ML estimates for known or invented materials (not calculations).

We ran ML-r²SCAN+rVV10 on K2BaH2F2 [P-1, no. 2] and found that its predicted electronic band gap is 3.98 eV.